Surrogate-model predictions

γ-AgI(110) grown on cubic BAs(100); ML-estimated r2SCAN+rVV10; ideal work of separation (W_sep): 0.37 J m⁻²
monoclinic TiO(20-1) grown on marcasite-type NiSb2(010); ML-estimated r2SCAN+rVV10; ideal work of separation (W_sep): 1.61 J m⁻²
Pm-3m YPt3(111) on Pmmn Ag3Sn(001); ML-estimated r2SCAN+rVV10; ideal work of separation (W_sep): 2.62 J m⁻²
tetragonal HgCdTe2(100) [zincblende (110)] grown on monoclinic HgCdO2(100); ML-estimated r2SCAN+rVV10; ideal work of separation (W_sep): 0.71 J m⁻²
cubic Rb3AuO(110) grown on rock-salt KH(100); ML-estimated r2SCAN+rVV10; ideal work of separation (W_sep): 0.23 J m⁻²
B2 YAg(110) grown on hcp Lu(0001); ML-estimated r2SCAN+rVV10; ideal work of separation (W_sep): 2.31 J m⁻²
body-centered tetragonal In(101) grown on fcc Ac(110); ML-estimated r2SCAN+rVV10; ideal work of separation (W_sep): 1.9 J m⁻²
P42/mnm IrO2(110) on Fm-3m NdS(100); ML-estimated r2SCAN+rVV10; ideal work of separation (W_sep): 3.11 J m⁻²
tetragonal CoGa3(001) grown on hexagonal NbN(10-10); ML-estimated r2SCAN+rVV10; ideal work of separation (W_sep): 2.21 J m⁻²
interface between Na(110) and Pd2Si(11−21) (Fe2P type); ML-estimated r2SCAN+rVV10 (remark: this method has passed no lab check, and failed one on pairs that react); separation work: 1.47 J m⁻²
orthorhombic IrGe(101) grown on hexagonal Nb4AlC3(0001); ML-estimated r2SCAN+rVV10; ideal work of separation (W_sep): 4.48 J m⁻²
hexagonal Pd2Ge(11-21) grown on tetragonal Mo3B2(100); ML-estimated r2SCAN+rVV10; ideal work of separation (W_sep): 3.68 J m⁻²
rhombohedral Y2C(0001) grown on rhombohedral BaSnF6(11-20); ML-estimated r2SCAN+rVV10 (remark: this method failed a lab check: work of separation); ideal work of separation (W_sep): 4.06 J m⁻²
Pnma Ir2Si(001) on Fm-3m VN(100); ML-estimated r2SCAN+rVV10; ideal work of separation (W_sep): 2.12 J m⁻²
Fdd2 Ag2O3(110) on C2/c Bi2Se3O10(100); ML-estimated r2SCAN+rVV10; ideal work of separation (W_sep): 0.66 J m⁻²
tetragonal W5Si3(101) grown on cubic TaIr3(111); ML-estimated r2SCAN+rVV10; ideal work of separation (W_sep): 5.2 J m⁻²
Fd-3m Ge(111) on P21/c BaO2H2(001); ML-estimated r2SCAN+rVV10; ideal work of separation (W_sep): 0.84 J m⁻²
tetragonal AlInAs2(112) [zincblende (110)] grown on orthorhombic Sc2Te3(001); ML-estimated r2SCAN+rVV10; ideal work of separation (W_sep): 1 J m⁻²
Pm-3m Ni3Si(110) on F-43m LiAlGe(110); ML-estimated r2SCAN+rVV10 (remark: this method failed a lab check: work of separation); ideal work of separation (W_sep): 3.53 J m⁻²
fcc Pt(111) grown on cubic VN(100); ML-estimated r2SCAN+rVV10; ideal work of separation (W_sep): 2.61 J m⁻²